Machine-learning estimates, not calculations

## hexagonal Ta5N6 (0001)/cubic YZn (110) interface
ML-predicted r2SCAN+rVV10 results
work of separation (WoS): 2.44 J m⁻²

## lorándite TlAsS2 (001)/cubic BaSnO3 (100) interface
ML-predicted r2SCAN+rVV10 results
work of separation (WoS): 1.03 J m⁻²

## I4/mmm WSi2(001) on Pm-3m TlCl(110)
ML-predicted r2SCAN+rVV10 results
remark: this method failed a lab check: work of separation
work of separation (WoS): 0.74 J m⁻²

## bcc V (111)/cubic VN (100) interface
ML-predicted r2SCAN+rVV10 results
work of separation (WoS): 3.8 J m⁻²

## rhombohedral PtTe (0001)/tetragonal K2PtCl4 (100) interface
ML-predicted r2SCAN+rVV10 results
remark: this method failed a lab check: work of separation
work of separation (WoS): 0.22 J m⁻²

## I-43d Y2C3(100) on I41/amd Mo2N(100)
ML-predicted r2SCAN+rVV10 results
work of separation (WoS): 2.17 J m⁻²

## tetragonal TiAlN2 (001) [rock salt (100)]/orthorhombic CaBr2 (100) interface
ML-predicted r2SCAN+rVV10 results
remark: this method failed a lab check: work of separation
work of separation (WoS): 0.46 J m⁻²

## cubic LaPb3 (110)/ε-Cu15Si4 (110) interface
ML-predicted r2SCAN+rVV10 results
work of separation (WoS): 2.23 J m⁻²

## tetragonal CuMnAs (001)/cubic BN (110) interface
ML-predicted r2SCAN+rVV10 results
remark: this method failed a lab check: work of separation
work of separation (WoS): 1.51 J m⁻²

## cubic CoSi (100)/cubic HfRu (100) interface
ML-predicted r2SCAN+rVV10 results
work of separation (WoS): 4.57 J m⁻²

## palmierite-type Ba3V2O8 (01-12)/cubic TbNiSb (110) interface
ML-predicted r2SCAN+rVV10 results
work of separation (WoS): 0.91 J m⁻²

## CsCl-type PrHg (100)/hexagonal MoN (10-10) interface
ML-predicted r2SCAN+rVV10 results
work of separation (WoS): 3.18 J m⁻²